Estimates from a network trained on simulations for materials that may not exist (not first-principles results).

ML-r²SCAN+rVV10 predicts that tetragonal rubidium zirconium sulfide Rb4ZrS4 in P42/nmc has a hole effective mass mp* of 6.7 m_0.
ML-r²SCAN+rVV10 gives Mo(110) on TiSi(110) (FeB structure) (remark: this method failed a lab check) an ideal work of separation (W_sep) of 3.95 J m-2.
ML-r²SCAN+rVV10 gives hexagonal BaPdBi intermetallic in P-6m2 a modulus of elasticity in shear of 17.4 GPa.
ML-r²SCAN+rVV10 with HSE06 band edges predicts that LaRh(010) [Cmcm] on B6O(0001) [R-3m] (remark: this method failed a lab check) has an Ec − EF at the interface of 0.29 eV.
ML-DFT (r2SCAN) predicts that a Pd3Y gate electrode on ZrO2, interfacial oxygen 7 nm⁻² (remark: a learned potential made the glass; this method failed a lab check) has an effective work function of 4.91 eV.
ML-DFT (r2SCAN) predicts that monoclinic CdPtO2(OH)2 in C2/m has a modulus of elasticity in shear of 32.0 GPa.
an ML model of a learned potential gives amorphous Si82Al18 oxynitride with 7% N a density of 2.34 g/cm^3.
ML-r²SCAN with HSE06 band edges gives La_Sr in orthorhombic strontium rhodium tantalum oxide Sr4RhTaO8 in Cmmm (remark: further charges may be stable) a charge-state transition level (+1/0) referenced to the VBM of 2.91 eV.
ML-r²SCAN with HSE06 band edges predicts that Be_B in monoclinic Li6Ho(BO3)3 in P21/c (remark: further charges may be stable; 4f levels left out) has a charge-state transition level (+1/0) referenced to the VBM of 0.84 eV.
ML-r²SCAN with HSE06 band edges predicts that V_O in monoclinic Sr2Ca2S3O4 in Cc (remark: further charges may be stable) has a charge-state transition level (+1/0) referenced to the VBM of 0.64 eV.
ML-r²SCAN+rVV10 predicts that Th2Al4Si3 in P42mc has a formation enthalpy of -0.40 eV per atom.
ML-DFT (r2SCAN) gives amorphous Si83Y12Al5 oxide (remark: a learned potential made the glass) a predicted band gap including tail states of 4.91 eV.